Estimates from a network trained on simulations for materials that may not exist (not calculations)

Calculations on Li(110) deposited on Mo-terminated SrMoO$_{3}$(001) (cubic perovskite structure) with ML-r2SCAN+rVV10 (remark: this method failed a lab check) yield a work of interfacial separation per unit area of 2.1 J/m2. With ML-r²SCAN, we obtain for monoclinic BaAl$_{2}$O$_{3}$(TeO$_{3}$) (#6) a hole effective mass of 4 m0. Calculations on ZrGe$_{2}$ in contact with F-terminated diamond(110) with ML-r2SCAN with HSE06 band edges (remark: this method failed a lab check) yield an electron injection barrier of 0.6 eV. Calculations on a Rh-for-Ge substitution in tetragonal germanium disulfide (GeS$_{2}$) (#122) with ML-r2SCAN with HSE06 band edges (remark: further charges may be stable) yield a (+/0) thermodynamic transition level above the valence band edge of 0.9 eV. Calculations on the Si$_{1-x}$Ge$_{x}$ (x = 0.8125)–Si$_{1-x}$Ge$_{x}$ (x = 0.09375) heterointerface, (001) orientation, at the in-plane lattice constant of Si$_{0.9375}$Sn$_{0.0625}$ with ML-HSE06 with spin–orbit coupling (remark: this method failed a lab check) yield an E$_{c}$(Si$_{0.90625}$Ge$_{0.09375}$) - E$_{c}$(Si$_{0.1875}$Ge$_{0.8125}$) of -0.4 eV. Calculations on interstitial Li in Bi2Mo3O12 (P21/c) with an ML model of the study of a defect (r2SCAN, against HSE06's band edges) (remark: further charges may be stable) yield a defect formation energy at mid-gap under the most favorable growth conditions of -0.3 eV. Calculations on the a-ZrO$_{2}$–crystalline Ir$_{3}$Ta interface with ML-r²SCAN (remark: a learned potential made the glass) yield an unrelaxed interfacial separation energy per unit area of 3.4 J/m2. With ML-r²SCAN, we obtain for monoclinic Mg$_{2}$SbN$_{3}$ (#15) an estimated band gap of 2.1 eV. With ML-HSE, we obtain for a (310)-oriented surface of tetragonal Rb$_{3}$MnF$_{7}$ (#127) (from the bulk band edges) an ionization potential of 8.1 eV. Calculations on monoclinic KRh$_{5}$S$_{8}$ (#12) with ML-r²SCAN yield a hole effective mass of 1.7 m0. With ML-r2SCAN+rVV10 with HSE06 band edges, we obtain for a film of I4/mmm Sr$_{2}$TiO$_{4}$(001) on P$\bar{4}$m2 AlInP$_{2}$(112) [zincblende (110)] an E$_{v}$(Sr$_{2}$TiO$_{4}$) - E$_{v}$(AlInP$_{2}$) of -2.1 eV. With ML-r2SCAN+rVV10 with HSE06 band edges, we obtain for a film of Immm LiC(112) on F$\bar{4}$3m GaP(110), coincidence cell 2 an E$_{v}$(LiC) - E$_{v}$(GaP) of -2.8 eV. Calculations on Pnma YF$_{3}$(101) on top of Fm$\bar{3}$m AgCl(100), coincidence cell 2 with ML-r2SCAN+rVV10 (remark: this method failed a lab check) yield an interface separation energy of 0.5 J/m2. With ML-r²SCAN, we obtain for a-Ga–Na–Te (79 at.% Ga, 13 at.% Na and 8 at.% Te) (remark: a learned potential made the glass) a static relative permittivity ε$_{r}$ of 19. Calculations on a (101)-oriented surface of tetragonal PdCu$_{2}$Ga$_{7}$ (#128) with ML-r²SCAN yield a surface energy γ of 0.8 J/m2. Calculations on amorphous hafnium silicon zirconium oxide (Si/(Hf+Si+Zr) = 0.13, Zr/(Hf+Si+Zr) = 0.12) with ML-r2SCAN with HSE06's shift (remark: a learned potential made the glass; this method failed a lab check) yield an estimated Tauc bandgap E$_{g}$ of 5.5 eV. Calculations on BiNiO5V (P21/c, no. 14) with ML-r2SCAN+U yield a shear elastic modulus of 42 GPa. With ML-GGA-PBEsol, we obtain for the (100) surface of LiZn (Fd-3m) a surface energy γ of 0.9 J/m2. With ML-r²SCAN, we obtain for Ir5Al6 (Immm) a shear elastic modulus of 116 GPa. With an ML model of a learned potential, we obtain for a-Ga–Ge–Te–Se (6 at.% Ga, 39 at.% Ge, 11 at.% Te and 44 at.% Se) a mass density (ρ) of 4.8 g/cm³. Calculations on rhombohedral Ta$_{2}$Fe$_{3}$Co (#166) with ML-HSE yield an estimated band gap of 0.0 eV. Calculations on a-SiTiGaO$_{x}$ (Si:Ti:Ga = 44:32:24) with an ML model of a learned potential yield a mass density (ρ) of 3.1 g/cm³. With ML-r²SCAN, we obtain for orthorhombic Ba$_{3}$O$_{4}$ (#55) (evaluated at temperature T = 300 K) a monoisotopic lattice thermal conductivity of 1.6 W m-1 K-1. Calculations on orthorhombic RhAlS$_{2}$(SH)$_{2}$ (#31) with ML-r2SCAN+rVV10 yield an estimated band gap of 1.5 eV.